Surrogate-model predictions

* ZnTe in F-43m, no. 216, interstitial Si (Siᵢ) diffusion, zinc-blende, 2+ charge state: ML-HSE06 migration barrier 0.78 eV
* alpha-GaN, Gaᵢ–Y_Ga complex: ML-estimated HSE06 (remark: shallow levels aren't counted) transition level below conduction band (+1/-1) 0.1 eV
* polar orthorhombic HfO₂ in Pca2₁, no. 29, Se_O–Mg_Hf complex: estimated HSE06 binding energy (positive if they attract) (Mg_Hf(-2) + Se_O(+2) → Mg_Hf–Se_O(0)) 1.89 eV
* Si₂N₂O in Cmc2₁, no. 36, Sb_Si–C_Si complex: estimated HSE06 (remark: shallow levels aren't counted) transition level below conduction band (+1/-1) 2.92 eV
* 3C-SiC, Oᵢ–S_Si complex: surrogate HSE06 binding energy (positive if they attract) (S_Si(+2) + O_i(0) → S_Si–O_i(+2)) 0.41 eV
* ZnSe in F-43m, no. 216, vacancy-assisted diffusion of substitutional Si on Se sites, zinc-blende, 2+ charge state: surrogate r2SCAN migration barrier 1.52 eV
* 2H-MoS₂, Na_Mo–N_S complex: ML-predicted HSE06 binding energy (positive if they attract) (N_S(-1) + Na_Mo(-2) → N_S–Na_Mo(-3)) -0.06 eV
* beta-Si₃N₄, Ti_Si–Ti_Si complex: ML-HSE06 binding energy (positive if they attract) (Ti_Si(-1) + Ti_Si(0) → Ti_Si–Ti_Si(-1)) 0.35 eV
* cassiterite (SnO₂), Zn_Sn–As_O complex: surrogate HSE06 binding energy (positive if they attract) (As_O(+5) + Zn_Sn(0) → As_O–Zn_Sn(+5)) 4.43 eV
* GaP in F-43m, no. 216, interstitial Sn (Snᵢ) diffusion, zinc-blende, 2+ charge state: estimated r2SCAN migration barrier 1.34 eV
* α-quartz SiO₂ in P3₂21, no. 154, Nb_Si–Hf_Si complex: ML-estimated HSE06 (remark: shallow levels aren't counted) transition level above valence band (+1/0) 4.46 eV
* rutile TiO₂ in P4₂/mnm, no. 136, Liᵢ–Zr_Ti complex: estimated HSE06 binding energy (positive if they attract) (between neutral defects) -0.11 eV
* zinc blende GaSb in F-43m, no. 216, Zn_Ga–Sn_Ga complex: surrogate HSE06 binding energy (positive if they attract) (between neutral defects) 0.98 eV
* HfZrO4 in Pc, Li on Hf's site next to Sr on Hf's site, an ordered alloy: estimated HSE06 binding energy (positive if they attract) (between neutral defects) 1.58 eV
* theta-Al₂O₃, Cuᵢ–Br_O complex: ML-predicted HSE06 (remark: shallow levels aren't counted) transition level above valence band (+2/0) 5.19 eV
* ZrO₂ in P2₁/c, no. 14, vacancy-assisted diffusion of substitutional N on O sites, monoclinic, 3+ charge state: ML-HSE06 migration barrier 1.92 eV
* rhombohedral AlLaO₃, Sr_La–Si_La complex: ML-HSE06 binding energy (positive if they attract) (Si_La(+2) + Sr_La(0) → Si_La–Sr_La(+2)) 0.44 eV
* BN in F-43m, no. 216, Se_N–Cl_N complex: ML-estimated HSE06 (remark: shallow levels aren't counted) transition level above valence band (+1/-1) 5.62 eV
* β-Ga₂O₃, S_O–Na_Ga complex: ML-predicted HSE06 binding energy (positive if they attract) (Na_Ga(0) + S_O(+2) → Na_Ga–S_O(+2)) 3.73 eV
* diamond cubic Si in Fd-3m, Pd on Si's site next to Pt on Si's site: estimated HSE06 binding energy (positive if they attract) (between neutral defects) 1.22 eV
* bixbyite Sc₂O₃, W_Sc–P_O complex: ML-predicted HSE06 (remark: shallow levels aren't counted) transition level above valence band (+2/+1) 2.76 eV
* cubic Y₂O₃, Niᵢ–Ga_O complex: ML-HSE06 binding energy (positive if they attract) (Ga_O(+5) + Ni_i(+2) → Ga_O–Ni_i(+7)) -1.95 eV
* CaF₂ in Fm-3m, no. 225, interstitial Se (Seᵢ) diffusion, fluorite-type, neutral charge state: surrogate r2SCAN migration barrier 0.67 eV
* zinc blende BAs, Nb_B–Na_B complex: ML-estimated HSE06 binding energy (positive if they attract) (Na_B(-2) + Nb_B(0) → Na_B–Nb_B(-2)) 0.45 eV
* fluorite CeO₂, V_Ce–C_Ce complex: surrogate HSE06 binding energy (positive if they attract) (C_Ce(0) + v_Ce(-1) → C_Ce–v_Ce(-1)) 1.27 eV
* rock salt MgO, Te_O–I_O complex: estimated HSE06 binding energy (positive if they attract) (Fermi level at the valence band's top) -1.02 eV
* C in Fd-3m, no. 227, Feᵢ–V_C complex: surrogate HSE06 (remark: shallow levels aren't counted) transition level above valence band (0/-1) 3.04 eV
* WS₂ in P6₃/mmc, no. 194, interstitial Br (Brᵢ) diffusion, bulk 2H, 1+ charge state: ML-predicted HSE06 migration barrier 0.77 eV
* diamond-cubic Ge in Fd-3m, Si on Ge's site next to interstitial Cr: ML-predicted HSE06 (remark: shallow levels aren't counted) transition level above valence band (+1/0) 0.7 eV
* AlN in P6₃mc, no. 186, interstitial Si (Siᵢ) diffusion, wurtzite, 2+ charge state: estimated r2SCAN migration barrier 1.24 eV
* zinc blende SiGe in F-43m, no. 216, Oᵢ–S_Ge complex, ordered mixed crystal: estimated HSE06 binding energy (positive if they attract) (Fermi level at the valence band's top) 0.38 eV
* CuAu-I ordered InGaAs2 in P-4m2, Mg on Ga's site next to interstitial Fe, an ordered alloy: estimated HSE06 binding energy (positive if they attract) (between neutral defects) 1.05 eV